Estimated by a model fitted to DFT

monoclinic HfO2, Ba_Hf-N_i pair by estimated HSE06 (remark: shallow levels aren't counted) → transition level above valence band (+3/+1) 0.85 eV